Estimates, from a fitted model

# ML-estimated lattice constant a [nm]; ML-estimated formation enthalpy [eV atom⁻¹]
ClPb3SbSe4 [P63mc] is 0.5401, -0.51
DyOs<sub>6</sub>Si<sub>4</sub> [#187] is 0.705, -0.46
tetragonal Pt$_{3}$La$_{2}$O$_{4}$ [P4$_{1}$2$_{1}$2, No. 92] is 0.5794, -2.14
tetragonal CdRbP [P4/nmm, No. 129] is 0.4452, -0.46
hexagonal Ni$_{2}$Mn$_{3}$Y [P6/mmm, No. 191] is 0.5798, -0.26
tetragonal Al$_{4}$Nb$_{2}$Er [I4/mmm, No. 139] is 0.656, -0.46
NdFe₆Ge₆ [P6/mmm] is 0.5137, -0.29
hexagonal V$_{0.34}$Nb$_{1.66}$SC [P6$_{3}$/mmc, No. 194] is 0.3289, -0.91
cubic Rh$_{2}$LiTe [Fm-3m, No. 225] is 0.6005, -0.45
cubic ReNbMn [Im-3m, No. 229] is 0.4500, -0.13
cubic Pt$_{3}$CdN [Pm-3m, No. 221] is 0.4021, -0.07
hexagonal Ho$_{2}$Se$_{3}$O$_{9}$ [P6$_{3}$/m, No. 176] is 0.977, -2.09
cubic NdP$_{12}$Pt$_{4}$ [Im-3, No. 204] is 0.883, -0.69
cubic V$_{2}$NaSe$_{4}$ [Fd-3m, No. 227] is 1.004, -0.92
tetragonal MnK$_{2}$GeO$_{4}$ [I-42m, No. 121] is 0.705, -2.06
trigonal PtSn$_{2}$Ni [P-3m1, No. 164] is 0.4002, -0.46
cubic Ti$_{0.9}$Zr$_{0.1}$C [Fm-3m, No. 225] is 0.4781, -0.97
Ba5Al9 [R-3m] is 0.5915, -0.28
tetragonal K$_{0.9}$Li$_{0.1}$H$_{4}$F$_{5}$ [I4$_{1}$/a, No. 88] is 0.733, -1.99
cubic PdSr$_{2}$S$_{4}$ [Fd-3m, No. 227] is 0.890, -1.49
tetragonal Al$_{3}$CuP$_{2}$S$_{2}$ [P-4m2, No. 115] is 0.3858, -0.88
cubic Ga$_{0.24}$Ni$_{0.76}$ [Fm-3m, No. 225] is 0.3846, -0.29
PtHS [P213] is 0.5939, -0.24
rhombohedral Ag$_{3}$As$_{0.51}$Sb$_{0.49}$S$_{3}$ [R3c, No. 161] is 1.139, -0.18